Surrogate-model predictions

When the interstitial Mo atom in the +1 charge state in InP (zinc-blende) is calculated with surrogate r2SCAN, the activation energy for migration is 1 eV. When Be_Ge with a neighbouring V_Ge in the -6 charge state in GeO2 (rutile) is calculated with ML-predicted r2SCAN, the migration barrier is 2.26 eV.